# Predictions of a model fitted to DFT for known or invented materials (not first-principles results)

| crystal | symmetry | method | total (electronic + ionic) dielectric constant |
|---|---|---|---|
| Ni2ZnZr2F14 | C2/m | ML-r2SCAN and HSE06 | 6.7 |
| monoclinic Cu6 Mn1 Ni3 O16 Pt4 | P2₁ | ML-r2SCAN+U, with HSE06's ε∞ | 10.3 |
| rhombohedral Be1 O3 Zn1 | R3̄ | ML-r2SCAN | 9.7 |
| tetragonal H4 O4 Si3 | I4̄2d | ML-r2SCAN | 3.62 |
| rhombohedral Bi1 Ga1 O3 | R3̄c | ML-r2SCANh | 76 |
| monoclinic Bi2 Li3 Se6 Y1 | P2₁/c | ML-r2SCAN and HSE06 | 48.9 |
| triclinic NiSn₃H₂₈C₁₆N₄O₂₀ | P1̄ | ML-r2SCAN+rVV10 and HSE06 | 4.92 |
| orthorhombic Fe6 Mg1 O19 P3 Te1 | P2₁2₁2₁ | ML-r2SCAN+U, with HSE06's ε∞ | 13.3 |
| TlGaAs2 | P-4m2 | ML-r2SCAN and r2SCAN+rVV10 | 21.1 |
| SrHf(YO3)2 | R-3 | ML-r2SCAN | 15.5 |
| Cu2ZnTiO4 | P212121 | ML-r2SCAN and HSE06 | 12.7 |
| OsOBr2 | Immm | ML-r2SCAN+rVV10 and HSE06 | 25.6 |
| tetragonal Bi1 Ga1 O2 Se1 | P4mm | ML-r2SCAN | 33.9 |
| BaMnO2Cl | Cmcm | ML-r2SCAN+U and HSE06 | 9.2 |
| triclinic La1 Pa2 S8 Sc1 | P1̄ | ML-r2SCANh | 22.2 |
| tetragonal Ge1 Te4 Tl2 Zn1 | I4̄2m | ML-HSE06 | 27.8 |
| Na3Al2GeBr3O14 | R3m | ML-r2SCAN | 7.8 |
| orthorhombic Ca2 Mg1 O3 | Immm | ML-r2SCAN | 18.7 |
| monoclinic Hf1 Pd1 S6 Ti2 | Cm | ML-r2SCANh | 30.1 |
| monoclinic Ba5 Cu1 O6 | C2/m | ML-r2SCAN and HSE06 | 33.9 |
| monoclinic La2 O5 Zr1 | C2/c | ML-r2SCAN+U, with HSE06's ε∞ | 32.4 |
| triclinic Al4 As1 Ga2 Gd1 O11 | P1̄ | ML-r2SCAN | 12.9 |
| triclinic Ba2 Br3 F13 | P1̄ | ML-PBE0 | 8.2 |
| tetragonal Be2 Bi2 Ge1 O7 | P4̄2₁m | ML-r2SCAN | 22.2 |
| monoclinic Cu2 K2 Np1 S4 | C2/m | ML-r2SCAN and r2SCAN+rVV10 | 11.2 |
| LaTiTaN4 | P21/c | ML-r2SCAN | 70 |
| triclinic Bi1 F7 Fr2 K4 O4 Se1 | P1̄ | ML-r2SCAN | 7.9 |
| SrRuTeO6 | P312 | ML-r2SCAN and HSE06 | 10.4 |
| trigonal Be1 Mg2 Te4 Zn1 | P3m1 | ML-r2SCAN | 8.6 |
| tetragonal Bi4 Hf2 Ni4 Zr1 | I4̄2m | ML-r2SCANh | 22.6 |
| tetragonal K2 Li1 O4 P1 | P4₂/nnm | ML-r2SCAN | 6.9 |
| Au2SnO5 | Pnma | ML-r2SCAN | 9.0 |